Calculated results with some random noise added

Within approximate r2SCAN, migration of the Sb_As–V_As pair in aluminium arsenide (AlAs) (1+ charge state) (remark: The lowest form's or the saddle's largest moves, in the smaller cell and then in HSE06, add up to over 0.8 Å, so HSE06's value is less sure) is found to have a barrier to long-range migration in three dimensions of 2.78 eV. As migration by the vacancy mechanism in InP [F-43m] (zinc-blende, on P's site, paired with a vacancy of P, charge -1) was studied in approximate HSE06, where its barrier to long-range migration in three dimensions equals 2.09 eV.